Machine-learning estimates, not calculations

| crystal | theory | remark | work of separation [J m⁻²] |
|---|---|---|---|
| trigonal Co2AlSi2(01-11) deposited on monoclinic MoO2(010) | surrogate r²SCAN+rVV10 | - | 1.69 |
| P4/mbm RbAlF4(100) on P63mc AlN(10-10) | surrogate r²SCAN+rVV10 | - | 1.24 |
| Co(0001) on Li2SiO3(100) (lithium metasilicate structure) | surrogate r²SCAN+rVV10 | this method failed a lab check: a work of adhesion's change between two substrates | 0.55 |
| cubic Cu3Au(100) deposited on cubic La(111) | surrogate r²SCAN+rVV10 | - | 2.7 |
| I4/m Nb5Te4(100) on P21/c Pb2O3(10-2) | surrogate r²SCAN+rVV10 | this method failed a lab check: work of separation | 0.7 |
| orthorhombic V3B4(001) deposited on tetragonal CdZnTe2(112) [zincblende (110)] | surrogate r²SCAN+rVV10 | this method failed a lab check: work of separation | 1.94 |
| orthorhombic Ni2Si(101) deposited on cubic PbF2(111) | surrogate r²SCAN+rVV10 | this method failed a lab check: work of separation | 0.98 |
| tetragonal Bi2O2Te(112) deposited on chalcopyrite CuBS2(101) | surrogate r²SCAN+rVV10 | - | 0.84 |
| cubic Rb2S(110) deposited on cubic ZnAl2O4(110) | surrogate r²SCAN+rVV10 | - | 1.04 |
| MAX-phase Zr2InN(0001) deposited on tetragonal Sr2Nb5O9(001) | surrogate r²SCAN+rVV10 | - | 2.62 |
| CrSi2-type TaGe2(10-11) deposited on tetragonal NbAs(001) | surrogate r²SCAN+rVV10 | - | 3.77 |
| NaCl-type NdTe(100) deposited on face-centered cubic Pt(100) | surrogate r²SCAN+rVV10 | - | 3.1 |
| tetragonal CdSiAs2(110) deposited on cubic Na2Se(111) | surrogate r²SCAN+rVV10 | - | 0.28 |
| orthorhombic Fe3Al2Si4(021) deposited on rhombohedral KLaO2(10-14) | surrogate r²SCAN+rVV10 | this method failed a lab check: work of separation | 1.3 |
| trigonal Ta2C(10-10) deposited on tetragonal VNi3(112) | surrogate r²SCAN+rVV10 | - | 5.51 |
| P63/mmc Cr2AlC(0001) on P6/mmm SrPd5(0001) | surrogate r²SCAN+rVV10 | - | 4.97 |
| Fddd TiSi2(111) on P63/mmc AlTi4N3(0001) | surrogate r²SCAN+rVV10 | - | 3.95 |
| Sr(111) coating on HfO2(001) (baddeleyite structure) | surrogate r²SCAN+rVV10 | this method failed a lab check: a work of adhesion's change between two substrates | 1.5 |
| I4/mcm CuAl2(101) on I4/mmm Ba2PbO4(110) | surrogate r²SCAN+rVV10 | this method failed a lab check: work of separation | 2.39 |
| hexagonal Mg(10-10) deposited on rhombohedral Sr3P2O8(0001) | surrogate r²SCAN+rVV10 | this method failed a lab check: work of separation | 0.41 |
| cubic ScSe(100) deposited on cubic Ti2C(100) | surrogate r²SCAN+rVV10 | - | 1.53 |
| trigonal MgBr2(0001) deposited on tetragonal SnO2(110) | surrogate r²SCAN+rVV10 | - | 0.27 |
| orthorhombic AlO2H(100) deposited on tetragonal KInTe2(110) | surrogate r²SCAN+rVV10 | - | 0.36 |
| Imm2 Cu2GeTe3(121) on Pm-3m ScRh3(111) | surrogate r²SCAN+rVV10 | - | 2.66 |
| CuZn(110) on CaO(110) (rock salt structure) | surrogate r²SCAN+rVV10 | this method failed a lab check: a work of adhesion's change between two substrates | 1.41 |
| tetragonal Ca4As2O(101) deposited on trigonal SrMg2As2(0001) | surrogate r²SCAN+rVV10 | - | 1.08 |
| body-centered cubic V(110) deposited on orthorhombic SiSe2(010) | surrogate r²SCAN+rVV10 | this method failed a lab check: work of separation | 2.64 |
| orthorhombic Ag2SO4(111) deposited on cubic RuSi(110) | surrogate r²SCAN+rVV10 | - | 1.58 |
| tetragonal Nb5Se4(110) deposited on monoclinic Te2O5(001) | surrogate r²SCAN+rVV10 | this method failed a lab check: work of separation | 1.05 |
| cubic LaTe(100) deposited on B2 HoHg(111) | surrogate r²SCAN+rVV10 | - | 1.38 |
| face-centered cubic Pd(110) deposited on orthorhombic Na3AgO2(011) | surrogate r²SCAN+rVV10 | this method failed a lab check: work of separation | 1.27 |
| orthorhombic La2TiO5(001) deposited on antifluorite K2Te(110) | surrogate r²SCAN+rVV10 | - | 0.86 |